# Neural-network predictions for real and hypothetical materials

Calculations on an Im-3m Na(110) contact to R-3m YOF(0001) with ML-r²SCAN+rVV10 with HSE06 band edges (remark: this method failed a lab check) yield a hole Schottky barrier of 5.39 eV.

Calculations on Fd-3m C(100) on P63/mcm Sc5Si3(10-10) with ML-r²SCAN+rVV10 yield a shortest distance across the interface of 2.00 Å.

With ML-r²SCAN+rVV10, we obtain for Ru3Al2Ge (space group P6_3/mmc) a largest atom-resolved magnetic moment of 0.50 μB.

Calculations on C2/m NbSb2(001) on R-3m BaSiF6(10-10) with ML-r²SCAN+rVV10 yield a shortest distance across the interface of 2.34 Å.

With ML-r²SCAN+U, we obtain for CaLuO(PO4) (space group P212121) an estimated derivative of the band gap with respect to ln V of -3.06 eV.

Calculations on Ti3Al5 (space group P4/mmm) with ML-r²SCAN yield a reflectivity (633 nm) of 55.3 %.

Calculations on Cu4AgSbF12 (space group Pmmn) with ML-r²SCAN yield an energy of the lowest non-ferromagnetic order relative to the ferromagnetic state of -12 meV per magnetic atom.

Calculations on Al5Cr3O12 (space group P2_1/m) with ML-r²SCAN+U yield an estimated smallest direct band-gap energy E_g,dir of 2.98 eV.

With ML-r²SCAN, we obtain for Mn2HfGa (space group Fm-3m) a λ × ρ_0 of 11.8 ×10⁻¹⁶ Ω m².

With ML-r²SCAN, we obtain for BaIn2TiS6 (space group P-3m1) an estimated smallest direct band-gap energy E_g,dir of 0.90 eV.

Calculations on Gd2InGa9Co3 (space group P4mm) with ML-r²SCAN yield a maximum ρλ over the transport axes of 52 ×10⁻¹⁶ Ω m².

Calculations on CdLa2I2 (space group R-3m) with ML-HSE06+D3 yield a magnetization M of 0.000 μB per atom.

Calculations on Rb2H4Pd2S5N6 (space group P-1) with ML-r²SCAN + spin-orbit coupling yield a valence-band spin splitting Δ_v of 0.00 meV.

Calculations on Li4Mg2V2Ga18Rh (space group R3m) with ML-r²SCAN yield a lowest of the three principal unscreened plasma energies of 2.26 eV.

With ML-r²SCAN, we obtain for the neutral nickel vacancy in Ni20GeB14 (space group Fm-3m) (Ni-rich) a change in net magnetisation of -0.01 μB.

With ML-r²SCAN, we obtain for AgNa2AlO8 (space group I-4m2) an estimated smallest direct band-gap energy E_g,dir of 1.23 eV.

With ML-r²SCAN+U, we obtain for Rb6Cd2HgPt6O18 (space group C2/m) a m*_DOS,h of 6.2 m_e.

With ML-r²SCAN+rVV10 and r²SCAN, we obtain for Ba2YInSe5 (space group P3m1) a maximum squared thickness-shear coupling factor of 1.4 %.

With ML-r²SCAN, we obtain for Ca6Zn2Cu12Au7 (space group R-3) an absorption cross section per unit volume of a small sphere in water from 700 to 1350 nm of 3.99 μm²/μm³.

With ML-r²SCAN+rVV10, we obtain for Ca8MoO6 (space group R-3) an ε_2 at 3 eV excluding the intraband (Drude) term of 2.50.

With ML-r²SCAN+rVV10 shifted to the HSE06 gap, we obtain for CaGe3S4 (space group Pm) a linear absorption coefficient (direct transitions, 589 nm) of 13.3 per μm.

Calculations on amorphous Ti51Sc49 oxide with ML-r²SCAN+rVV10 (remark: a learned potential made the glass) yield an average bond distance of 2.030 Å.

Calculations on Cs2PbBr3F (space group Immm) with ML-r²SCAN+rVV10 yield an estimated E_g^dir (with SOC) of 2.01 eV.

With ML-r²SCAN+U, we obtain for K2TlCrO4 (space group I-4) an energy difference from the first conduction band to the next with the same spin of 1.13 eV.